Neither calculated nor measured, every value below is a machine-learned model's estimate of what the named method would find. Some random noise has been added.

For a system consisting of a defect pair in 1L MoTe2 with the silicon-on-Mo substitution next to an adsorbed chromium atom, the surrogate HSE06 binding energy (neutral pair relative to its separate neutral parts, positive if bound) is about 2.91 eV.
We report the surrogate HSE06 binding energy of the complex (energy cost of separating the pair) for neutral defects for Sb on O's site next to interstitial Co in tetragonal SrTiO3 (I4/mcm) as 2.3 eV.
The surrogate HSE06 value of the complex binding energy (energy cost of separating the pair) for neutral pair from neutral constituents for the Sc_Cu-Ti_Cu complex in cubic Cu2 O1 (#224) is 0.8 eV.
When interstitial Ni complexed with interstitial F in rock-salt MgO is treated with surrogate HSE06, the E<sub>b</sub> for neutral defects (> 0 is attractive) is 4.7 eV.
Modelling an interstitial Cr atom next to a P dopant on a Si site in zinc blende SiC with surrogate HSE06, one finds that the complex binding energy for neutral pair from neutral constituents (> 0 is attractive) is 1.2 eV.
Property: binding energy E$_{b}$ for neutral defects (isolated defects minus complex); system: a pair made of a tellurium substitutional on nitrogen and a ruthenium substitutional on gallium (TeN–RuGa) in GaN; surrogate HSE06 value: 2.3 eV.
The surrogate HSE06 pair binding energy (> 0 is attractive) for neutral pair from neutral constituents for the tantalum interstitial neighboring the fluorine interstitial (Taᵢ–Fᵢ) in α-quartz GeO₂ (No. 152) is 5.1 eV.
As for Cᵢ-Znᵢ in 2H-WS₂, the binding energy (energy cost of separating the pair) for neutral defects with surrogate HSE06 comes out at about 1.4 eV.
In surrogate HSE06, the binding energy of the complex (isolated defects minus complex) for neutral defects associated with lithium in an interstitial position neighboring a boron dopant on a gallium site in ZnGaInO₄ (P2/m, no. 10, compositionally ordered alloy) is about 1.6 eV.
Going by surrogate HSE06, the binding energy (neutral defects, positive if bound) for the (Auᵢ + P_Ca) complex in CaF₂ (Fm3̄m, No. 225) should be 4.9 eV.
For reference, the surrogate HSE06 neutral-pair binding energy (positive when the pair is more stable than its separate neutral parts) for the first-neighbour pair formed by indium occupying one Mo site and one antimony atom in place of a host Mo atom in 1L MoSe2 is 1.5 eV.
